formula	functional	remark	result
junction between InP and In₀.₆₈₇₅Ga₀.₃₁₂₅As₀.₅P₀.₅, strained to GaAs (001)	ML-HSE06 + spin-orbit coupling	this method failed a lab check	band offset CBM(In₀.₆₈₇₅Ga₀.₃₁₂₅As₀.₅P₀.₅) − CBM(InP) -0.10 eV
junction between Hg₀.₂₅Zn₀.₂₅Mg₀.₅S and InₓAl₁₋ₓAs (x = 0.25), strained to GaAs (001)	ML-HSE06 + spin-orbit coupling	this method failed a lab check	band offset CBM(In₀.₂₅Al₀.₇₅As) − CBM(Hg₀.₂₅Zn₀.₂₅Mg₀.₅S) 0.52 eV
junction between Si₁₋ₓSnₓ (x = 0.125) and InAs₁₋ₓSbₓ (x = 0.0625), strained to GaAs (001)	ML-HSE06 + spin-orbit coupling	this method failed a lab check	band offset CBM(InAs₀.₉₃₇₅Sb₀.₀₆₂₅) − CBM(Si₀.₈₇₅Sn₀.₁₂₅) -0.28 eV
MgS/In0.5Al0.5P on Ge0.9Sn0.1(001)	ML-HSE06 + spin-orbit coupling	this method failed a lab check	band offset CBM(In₀.₅Al₀.₅P) − CBM(MgS) -0.43 eV
junction between ZnS₀.₅₆₂₅Se₀.₁₂₅Te₀.₃₁₂₅ and In₀.₀₆₂₅Al₀.₉₃₇₅As₀.₆₂₅P₀.₃₇₅, strained to GaAs (001)	ML-HSE06 + spin-orbit coupling	this method failed a lab check	band offset CBM(In₀.₀₆₂₅Al₀.₉₃₇₅As₀.₆₂₅P₀.₃₇₅) − CBM(ZnS₀.₅₆₂₅Se₀.₁₂₅Te₀.₃₁₂₅) -0.10 eV
junction between AlAs₁₋ₓSbₓ (x = 0.9375) and AlAs₁₋ₓSbₓ (x = 0.875), strained to In₀.₁₂₅Ga₀.₈₇₅Sb (001)	ML-HSE06 + spin-orbit coupling	this method failed a lab check	band offset CBM(AlAs₀.₁₂₅Sb₀.₈₇₅) − CBM(AlAs₀.₀₆₂₅Sb₀.₉₃₇₅) -0.06 eV
junction between GaSb and InₓAl₁₋ₓAs (x = 0.8125), strained to In₀.₂₅Al₀.₇₅As (001)	ML-HSE06 + spin-orbit coupling	this method failed a lab check	band offset CBM(In₀.₈₁₂₅Al₀.₁₈₇₅As) − CBM(GaSb) -0.66 eV
junction between GaAs and AlSb, strained to InP (001)	ML-HSE06 + spin-orbit coupling	this method failed a lab check	band offset CBM(AlSb) − CBM(GaAs) 0.63 eV
junction between AlₓGa₁₋ₓAs (x = 0.1875) and GaAs₁₋ₓPₓ (x = 0.375), strained to GaAs (001)	ML-HSE06 + spin-orbit coupling	this method failed a lab check	band offset CBM(GaAs₀.₆₂₅P₀.₃₇₅) − CBM(Al₀.₁₈₇₅Ga₀.₈₁₂₅As) 0.09 eV
junction between GaAs₁₋ₓSbₓ (x = 0.75) and In₀.₀₆₂₅Al₀.₉₃₇₅As₀.₇₅Sb₀.₂₅, strained to GaAs (001)	ML-HSE06 + spin-orbit coupling	this method failed a lab check	band offset CBM(In₀.₀₆₂₅Al₀.₉₃₇₅As₀.₇₅Sb₀.₂₅) − CBM(GaAs₀.₂₅Sb₀.₇₅) -0.17 eV
junction between CdSe₁₋ₓTeₓ (x = 0.6875) and Zn₀.₁₂₅Cd₀.₈₇₅Se₀.₂₅Te₀.₇₅, strained to CdTe (001)	ML-HSE06 + spin-orbit coupling	this method failed a lab check	band offset CBM(Zn₀.₁₂₅Cd₀.₈₇₅Se₀.₂₅Te₀.₇₅) − CBM(CdSe₀.₃₁₂₅Te₀.₆₈₇₅) 0.07 eV
Zn0.5625Cd0.4375S/AlP0.5625Sb0.4375 on GaAs(110)	ML-HSE06 + spin-orbit coupling	this method failed a lab check	band offset CBM(AlP₀.₅₆₂₅Sb₀.₄₃₇₅) − CBM(Zn₀.₅₆₂₅Cd₀.₄₃₇₅S) 0.21 eV
GaSb/Al0.8125Ga0.1875Sb on InAs0.9375Sb0.0625(001)	ML-HSE06 + spin-orbit coupling	this method failed a lab check	band offset CBM(Al₀.₈₁₂₅Ga₀.₁₈₇₅Sb) − CBM(GaSb) 0.44 eV
junction between GaAs₁₋ₓSbₓ (x = 0.125) and In₀.₆₂₅Ga₀.₃₇₅As₀.₈₁₂₅P₀.₁₈₇₅, strained to GaSb (001)	ML-HSE06 + spin-orbit coupling	this method failed a lab check	band offset CBM(In₀.₆₂₅Ga₀.₃₇₅As₀.₈₁₂₅P₀.₁₈₇₅) − CBM(GaAs₀.₈₇₅Sb₀.₁₂₅) -0.05 eV
In0.375Al0.625As0.5625Sb0.4375/In0.4375Al0.5625As0.6875Sb0.3125 on GaSb(001)	ML-HSE06 + spin-orbit coupling	this method failed a lab check	band offset CBM(In₀.₄₃₇₅Al₀.₅₆₂₅As₀.₆₈₇₅Sb₀.₃₁₂₅) − CBM(In₀.₃₇₅Al₀.₆₂₅As₀.₅₆₂₅Sb₀.₄₃₇₅) -0.18 eV
junction between InₓAl₁₋ₓP (x = 0.8125) and In₀.₉₃₇₅Al₀.₀₆₂₅As₀.₆₂₅P₀.₃₇₅, strained to GaSb (110)	ML-HSE06 + spin-orbit coupling	this method failed a lab check	band offset CBM(In₀.₉₃₇₅Al₀.₀₆₂₅As₀.₆₂₅P₀.₃₇₅) − CBM(In₀.₈₁₂₅Al₀.₁₈₇₅P) -0.27 eV
junction between GaN and MgₓZn₁₋ₓO (x = 0.25), strained to In₀.₁₂₅Ga₀.₈₇₅N (0001)	ML-HSE06 + spin-orbit coupling	this method failed a lab check	band offset CBM(Mg₀.₂₅Zn₀.₇₅O) − CBM(GaN) 0.00 eV
junction between In₀.₃₇₅Al₀.₆₂₅P₀.₉₃₇₅Sb₀.₀₆₂₅ and GaAs₁₋ₓPₓ (x = 0.5625), strained to AlAs₀.₄₃₇₅P₀.₅₆₂₅ (001)	ML-HSE06 + spin-orbit coupling	this method failed a lab check	band offset CBM(GaAs₀.₄₃₇₅P₀.₅₆₂₅) − CBM(In₀.₃₇₅Al₀.₆₂₅P₀.₉₃₇₅Sb₀.₀₆₂₅) 0.39 eV
GaAs0.375Sb0.625/In0.5Al0.5As0.6875Sb0.3125 on GaAs(001)	ML-HSE06 + spin-orbit coupling	this method failed a lab check	band offset CBM(In₀.₅Al₀.₅As₀.₆₈₇₅Sb₀.₃₁₂₅) − CBM(GaAs₀.₃₇₅Sb₀.₆₂₅) -0.13 eV
junction between AlₓGa₁₋ₓSb (x = 0.9375) and In₀.₁₈₇₅Al₀.₈₁₂₅As₀.₆₂₅Sb₀.₃₇₅, strained to InP (001)	ML-HSE06 + spin-orbit coupling	this method failed a lab check	band offset CBM(In₀.₁₈₇₅Al₀.₈₁₂₅As₀.₆₂₅Sb₀.₃₇₅) − CBM(Al₀.₉₃₇₅Ga₀.₀₆₂₅Sb) 0.07 eV
junction between InₓGa₁₋ₓP (x = 0.75) and GaP₁₋ₓSbₓ (x = 0.5625), strained to InP (001)	ML-HSE06 + spin-orbit coupling	this method failed a lab check	band offset CBM(GaP₀.₄₃₇₅Sb₀.₅₆₂₅) − CBM(In₀.₇₅Ga₀.₂₅P) 0.36 eV
InAs/In0.3125Ga0.6875As0.3125Sb0.6875 on InP(001)	ML-HSE06 + spin-orbit coupling	this method failed a lab check	band offset CBM(In₀.₃₁₂₅Ga₀.₆₈₇₅As₀.₃₁₂₅Sb₀.₆₈₇₅) − CBM(InAs) 0.63 eV
junction between Si₁₋ₓGeₓ (x = 0.9375) and Si, strained to InP (110)	ML-HSE06 + spin-orbit coupling	this method failed a lab check	band offset CBM(Si) − CBM(Si₀.₀₆₂₅Ge₀.₉₃₇₅) -0.12 eV
junction between Zn₀.₂₅Cd₀.₇₅S₀.₅Se₀.₅ and In₀.₅Ga₀.₅As₀.₉₃₇₅P₀.₀₆₂₅, strained to InP (110)	ML-HSE06 + spin-orbit coupling	this method failed a lab check	band offset CBM(In₀.₅Ga₀.₅As₀.₉₃₇₅P₀.₀₆₂₅) − CBM(Zn₀.₂₅Cd₀.₇₅S₀.₅Se₀.₅) -0.09 eV
junction between InₓGa₁₋ₓP (x = 0.5) and AlP, strained to Al₀.₆₈₇₅Ga₀.₃₁₂₅P (001)	ML-HSE06 + spin-orbit coupling	this method failed a lab check	band offset CBM(AlP) − CBM(In₀.₅Ga₀.₅P) -0.44 eV
junction between In₀.₁₂₅Ga₀.₈₇₅As₀.₆₂₅Sb₀.₃₇₅ and Al₀.₅Ga₀.₅As₀.₁₂₅Sb₀.₈₇₅, strained to InP (001)	ML-HSE06 + spin-orbit coupling	this method failed a lab check	band offset CBM(Al₀.₅Ga₀.₅As₀.₁₂₅Sb₀.₈₇₅) − CBM(In₀.₁₂₅Ga₀.₈₇₅As₀.₆₂₅Sb₀.₃₇₅) 0.61 eV
junction between InₓGa₁₋ₓAs (x = 0.4375) and In₀.₅Ga₀.₅As₀.₁₈₇₅P₀.₈₁₂₅, strained to Ge (110)	ML-HSE06 + spin-orbit coupling	this method failed a lab check	band offset CBM(In₀.₅Ga₀.₅As₀.₁₈₇₅P₀.₈₁₂₅) − CBM(In₀.₄₃₇₅Ga₀.₅₆₂₅As) 0.36 eV
In0.4375Al0.5625As/AlAs0.4375P0.5625 on GaSb(001)	ML-HSE06 + spin-orbit coupling	this method failed a lab check	band offset CBM(AlAs₀.₄₃₇₅P₀.₅₆₂₅) − CBM(In₀.₄₃₇₅Al₀.₅₆₂₅As) -0.12 eV
junction between Al₀.₈₁₂₅Ga₀.₁₈₇₅As₀.₆₂₅P₀.₃₇₅ and In₀.₆₂₅Al₀.₂₅Ga₀.₁₂₅P, strained to InP (001)	ML-HSE06 + spin-orbit coupling	this method failed a lab check	band offset CBM(In₀.₆₂₅Al₀.₂₅Ga₀.₁₂₅P) − CBM(Al₀.₈₁₂₅Ga₀.₁₈₇₅As₀.₆₂₅P₀.₃₇₅) 0.15 eV
In0.1875Ga0.8125As0.625P0.375/In0.125Al0.875P on Si0.25Ge0.75(110)	ML-HSE06 + spin-orbit coupling	this method failed a lab check	band offset CBM(In₀.₁₂₅Al₀.₈₇₅P) − CBM(In₀.₁₈₇₅Ga₀.₈₁₂₅As₀.₆₂₅P₀.₃₇₅) -0.14 eV
junction between InₓAl₁₋ₓP (x = 0.75) and In₀.₅Ga₀.₅As₀.₁₂₅P₀.₈₇₅, strained to InP (001)	ML-HSE06 + spin-orbit coupling	this method failed a lab check	band offset CBM(In₀.₅Ga₀.₅As₀.₁₂₅P₀.₈₇₅) − CBM(In₀.₇₅Al₀.₂₅P) -0.20 eV
junction between AlₓGa₁₋ₓAs (x = 0.75) and InₓAl₁₋ₓAs (x = 0.0625), strained to In₀.₀₉Ga₀.₉₁As (001)	ML-HSE06 + spin-orbit coupling	this method failed a lab check	band offset CBM(In₀.₀₆₂₅Al₀.₉₃₇₅As) − CBM(Al₀.₇₅Ga₀.₂₅As) -0.09 eV